{"compound": "Si–Te–Se glass (16 at.% Si, 44 at.% Te and 40 at.% Se)", "method": "ML-r²SCAN+rVV10", "remark": "a learned potential made the glass", "mass density [g/cm³]": 4.53}
{"compound": "amorphous Co68P20Al12", "method": "ML-r2SCAN", "remark": "a learned potential made the glass", "mass density [g/cm³]": 7.35}
{"compound": "SiAlON glass (30.7 at.% Si, 7.7 at.% Al, 38.8 at.% O and 22.8 at.% N)", "method": "ML-r²SCAN+rVV10", "remark": "a learned potential made the glass", "mass density [g/cm³]": 2.73}
{"compound": "BAlON glass (21.9 at.% B, 20.3 at.% Al, 46.8 at.% O and 11 at.% N)", "method": "ML-r²SCAN+rVV10", "remark": "a learned potential made the glass", "mass density [g/cm³]": 2.55}
{"compound": "Bi–Ag–Se glass (72 at.% Bi, 8 at.% Ag and 20 at.% Se)", "method": "ML-r²SCAN+rVV10", "remark": "a learned potential made the glass", "mass density [g/cm³]": 7.59}
{"compound": "W–Ba–B–N glass (48 at.% W, 6 at.% Ba, 35 at.% B and 11 at.% N)", "method": "ML-r2SCAN", "remark": "a learned potential made the glass", "mass density [g/cm³]": 12.72}
{"compound": "amorphous Bi71Na16Ta13 oxide", "method": "ML-r²SCAN+rVV10", "remark": "a learned potential made the glass", "mass density [g/cm³]": 7.92}
{"compound": "HfScAlON glass (26.1 at.% Hf, 7.3 at.% Sc, 7.3 at.% Al, 29.6 at.% O and 29.6 at.% N)", "method": "ML-r²SCAN+rVV10", "remark": "a learned potential made the glass", "mass density [g/cm³]": 8.03}
{"compound": "non-crystalline Fe–Zr–Ta–B (65 at.% Fe, 16 at.% Zr, 14 at.% Ta and 5 at.% B)", "method": "ML-r2SCAN", "remark": "a learned potential made the glass", "mass density [g/cm³]": 9.03}
{"compound": "aluminum tantalum titanium zirconium oxide glass (Ta/(Al+Ta+Ti+Zr) = 0.09, Ti/(Al+Ta+Ti+Zr) = 0.09, Zr/(Al+Ta+Ti+Zr) = 0.06)", "method": "ML-r²SCAN+rVV10", "remark": "a learned potential made the glass", "mass density [g/cm³]": 4.08}
{"compound": "Ge–Sb–Te glass (41 at.% Ge, 8 at.% Sb and 51 at.% Te)", "method": "ML-r²SCAN+rVV10", "remark": "a learned potential made the glass", "mass density [g/cm³]": 5.59}
{"compound": "non-crystalline Hf–P (77 at.% Hf and 23 at.% P)", "method": "ML-r2SCAN", "remark": "a learned potential made the glass", "mass density [g/cm³]": 12.67}
{"compound": "potassium germanium hafnium oxide glass (Ge/(K+Ge+Hf) = 0.15, Hf/(K+Ge+Hf) = 0.09)", "method": "ML-r²SCAN+rVV10", "remark": "a learned potential made the glass", "mass density [g/cm³]": 3.87}
{"compound": "non-crystalline Ta–Co–B (72 at.% Ta, 15 at.% Co and 13 at.% B)", "method": "ML-r2SCAN", "remark": "a learned potential made the glass", "mass density [g/cm³]": 15.06}
{"compound": "gallium hafnium zinc tungsten oxide glass (Hf/(Ga+Hf+Zn+W) = 0.26, Zn/(Ga+Hf+Zn+W) = 0.24, W/(Ga+Hf+Zn+W) = 0.2)", "method": "ML-r²SCAN+rVV10", "remark": "a learned potential made the glass", "mass density [g/cm³]": 6.66}
{"compound": "amorphous Sb21Se79", "method": "ML-r²SCAN+rVV10", "remark": "a learned potential made the glass", "mass density [g/cm³]": 4.80}